These calculated values have been blurred a little, so none is exact

approximate HSE06 run on polar orthorhombic HfO2, Sc on Hf's site next to Ta on Hf's site (remark: some electrons of Sc_Hf–Ta_Hf(-4) may be the host's own; some electrons of Sc_Hf–Ta_Hf(-5) may be the host's own; Sc_Hf–Ta_Hf(-5) may not be converged) finished: ε(-4/-5) referenced to the valence band edge = 5.69 eV
approximate HSE06 run on α-quartz SiO2, complex of substitutional F on the O sublattice and N in place of one O atom (remark: F_O–N_O(+1) has rearranged away from the named sites) finished: complex binding energy with E_F at the valence band's top = -0.33 eV
approximate HSE06 run on hexagonal GaN, empty N lattice site immediately neighbouring a single Fe atom replacing Ga finished: binding energy, neutral complex from neutral partners = 1.28 eV
approximate HSE06 run on tetragonal SrTiO3 (I4/mcm), 1NN complex of Nb at a site normally held by Ti with the F-on-O substitution (remark: sensitive to the host's soft mode; the perfect host can distort, which the reference lacks) finished: charge-neutral pair binding energy = -0.59 eV